Machine-learning estimates, not calculations

estimated HSE06 gives Ba on Zr's site next to Nb on Zr's site in monoclinic ZrO2 in P21/c an energy released by the reaction Ba_Zr(-2) + Nb_Zr(0) → Ba_Zr–Nb_Zr(-2) of 0.2 eV.
surrogate HSE06 predicts that the 1NN complex of a single Co interstitial with one K atom in an interstitial position in germanium (remark: shallow levels aren't counted) has a +2/0 level, VBM-referenced of 0.67 eV.
ML-estimated HSE06 gives a nearest-neighbor pair of a K_i interstitial and Ta at a Hf site in monoclinic HfO2 in P21/c (remark: shallow levels aren't counted) a thermodynamic charge transition level (+1/0) from the valence band of 4.81 eV.
surrogate HSE06 gives interstitial Ar [0] in hafnon, HfSiO4 a hopping barrier for long-range diffusion of 0.18 eV.
ML-predicted r2SCAN predicts that the 0 state of W_Ga–V_Ga pair in GaP in F-43m (zinc-blende) has a migration barrier of 2.36 eV.
ML-predicted HSE06 gives the Ba_In-Be_In pair in zinc-blende InP in F-43m (remark: shallow levels aren't counted) a location of ε(-1/-2) above the valence band edge of 0.77 eV.
estimated HSE06 predicts that a single Ga atom replacing O adjacent to the Br_O substitutional defect in cuprite (Cu2O) (remark: shallow levels aren't counted) has a location of ε(+2/0) above the valence band edge of 0.78 eV.
ML-HSE06 predicts that the La_Zr-Re_Hf complex in Hf0.5Zr0.5O2 in hafnia's polar orthorhombic form, with Hf and Zr in alternate (001) planes (remark: shallow levels aren't counted) has a transition level for +2/+1 relative to the VBM of 2.5 eV.
ML-estimated HSE06 gives the B_C substitutional defect directly beside F occupying one C site in 4H-SiC a binding energy (positive if they attract) (Fermi level at the conduction band's bottom) of 0.6 eV.
ML-HSE06 gives an empty Si lattice site and Se at a site normally held by N side by side in β-Si3N4 in P63/m a binding energy when E_F lies at the conduction band's bottom of 2.23 eV.
ML-predicted HSE06 predicts that Mg in place of one Al atom paired with interstitial Cu in θ-Al2O3 (remark: shallow levels aren't counted) has a +1/0 level relative to the VBM of 2.75 eV.
ML-predicted HSE06 gives the Sr_Ca-Zn_Ca complex in CaF2 in Fm-3m (remark: shallow levels aren't counted) a 0/-2 level relative to the VBM of 8.15 eV.